Surrogate-model predictions (not first-principles results).

ML-r2SCAN run on Sc₃Co₂Al in P4/mmm, neutral Co vacancy, Co-rich growth conditions finished: formation energy = 1.25 eV
ML-r2SCAN run on Ir2GeSi in P21, neutral Si vacancy, Si-rich finished: formation energy = 2.26 eV
ML-r2SCAN run on MnZn₂Ir₂Rh₄ in P4/mmm, neutral Ir vacancy, Ir-rich growth conditions finished: formation energy = 1.38 eV
ML-r2SCAN run on ZrNbSi₂ in P2₁/c, neutral Si vacancy, Si-rich growth conditions finished: formation energy = 2.29 eV
ML-r2SCAN run on CuBe₃AlO₅ in R3m, neutral O vacancy, O-rich growth conditions finished: formation energy = 6.22 eV
ML-r2SCAN run on Pd₆Mn₇Zn₁₆ in Fm-3m, neutral Pd vacancy, Pd-rich growth conditions finished: formation energy = 1.50 eV
ML-r2SCAN run on MgAlSbS in R3m, neutral S vacancy, S-rich finished: formation energy = 4.54 eV
ML-r2SCAN run on KCaAsS₄ in P2₁/m, neutral S vacancy, S-rich growth conditions finished: formation energy = 0.68 eV
ML-r2SCAN run on ScRhZnGa in F-43m, neutral Zn vacancy, Zn-rich growth conditions finished: formation energy = 0.32 eV
ML-r2SCAN run on magnesium ditantalate in P-31m, neutral Mg vacancy, Mg-rich growth conditions finished: formation energy = 10.26 eV
ML-r2SCAN run on Y2Ta7CdRuW in P4/mmm, neutral Cd vacancy, Cd-rich finished: formation energy = 2.17 eV
ML-r2SCAN run on zirconium monotelluride in P-3m1, neutral Zr vacancy, Zr-rich growth conditions finished: formation energy = 0.85 eV